Estimated by a model fitted to DFT

formula	theory	remark	interfacial work of separation [J/m2]
Pm-3m ErMg(100) on P63/mmc Tc(10-10)	ML-estimated r2SCAN+rVV10	-	3.43
fcc Ag(100)/cubic VH2(111) interface	ML-estimated r2SCAN+rVV10	-	1.64
bcc Nb(110)/cubic AgCl(110) interface	ML-estimated r2SCAN+rVV10	this method failed a lab check: work of separation	2.63
orthorhombic Pt2Ge3(100)/orthorhombic Mo2C(101) interface	ML-estimated r2SCAN+rVV10	-	3.87
CaCu5-type ThIr5(11-21)/fcc Au(110) interface	ML-estimated r2SCAN+rVV10	-	3.27
α-Pt2Si(101)/cubic VN(100) interface	ML-estimated r2SCAN+rVV10	-	1.68
Sb(0001)/MoSi-ended A15-type Mo3Si(001) stack	ML-estimated r2SCAN+rVV10	this method has passed no lab check, and failed one on pairs that react	1.52
monoclinic TaSb2(20-1)/cubic LaS(100) interface	ML-estimated r2SCAN+rVV10	-	1.47
P4/nmm CaHBr(001) on P-4m2 AlGaAs2(112) [zincblende (110)]	ML-estimated r2SCAN+rVV10	-	0.18
Hf(0001)/rock salt-type KBr(001) stack	ML-estimated r2SCAN+rVV10	this method failed a lab check: a work of adhesion's change between two substrates	0.51
rhombohedral B13C2(0001)/cubic ScPd3(111) interface	ML-estimated r2SCAN+rVV10	-	4.17
hexagonal Ti2GaC(0001)/hexagonal Ni3N(10-11) interface	ML-estimated r2SCAN+rVV10	-	4.72
tetragonal MnAl(001)/spinel MgSc2S4(100) interface	ML-estimated r2SCAN+rVV10	this method failed a lab check: work of separation	1.52
cubic TmAu(100)/tetragonal Ti2N(110) interface	ML-estimated r2SCAN+rVV10	-	3.58
tetragonal CuAl2(101)/MAX-phase Ti2GaN(0001) interface	ML-estimated r2SCAN+rVV10	-	3.9
rhombohedral RbTmO2(10-14)/cubic CsBr(110) interface	ML-estimated r2SCAN+rVV10	-	0.36
orthorhombic Nb2B3(010)/WC-type MoP(10-10) interface	ML-estimated r2SCAN+rVV10	-	4.96
Rh(001)/scheelite-type LiYF4(101) stack	ML-estimated r2SCAN+rVV10	this method failed a lab check: a work of adhesion's change between two substrates	0.63
orthorhombic Cu2GeTe3(010)/tetragonal RuIn3(001) interface	ML-estimated r2SCAN+rVV10	this method failed a lab check: work of separation	1.01
P42/mnm TiO2(100) on I4/mcm CsN3(112)	ML-estimated r2SCAN+rVV10	-	0.58
sulvanite-type Cu3VSe4(100)/cubic RuS2(100) interface	ML-estimated r2SCAN+rVV10	-	1.15
P-3m1 AgScSe2(10-10) on I-42d CuPN2(100)	ML-estimated r2SCAN+rVV10	-	1.22
NaTl-type LiGa(111)/cubic TiC(100) interface	ML-estimated r2SCAN+rVV10	-	1.59
orthorhombic MgB4(100)/cubic InP(111)A interface	ML-estimated r2SCAN+rVV10	-	0.95
delafossite PtCoO2(0001)/tetragonal CdSnP2(110) interface	ML-estimated r2SCAN+rVV10	this method failed a lab check: work of separation	3.71
Pm-3m ScAl3(111) on P41212 SiO2(101)	ML-estimated r2SCAN+rVV10	this method failed a lab check: work of separation	2.5
rhombohedral SrSn2As2(0001)/hexagonal GaS(0001) interface	ML-estimated r2SCAN+rVV10	this method failed a lab check: work of separation	0.26
tetragonal Zr2Si(001)/AuCu3-type TmIn3(100) interface	ML-estimated r2SCAN+rVV10	-	3.1
Fm-3m MgO(100) on I4/m Ba2CaWO6(110)	ML-estimated r2SCAN+rVV10	-	1.75
hexagonal TaS2(0001)/cubic TiW(110) [bcc (110)] interface	ML-estimated r2SCAN+rVV10	-	2.91
cubic K2PtCl6(100)/orthorhombic BaBr2(100) interface	ML-estimated r2SCAN+rVV10	-	0.25
Im-3m Ta(110) on Cmcm HfTe5(010)	ML-estimated r2SCAN+rVV10	-	1.76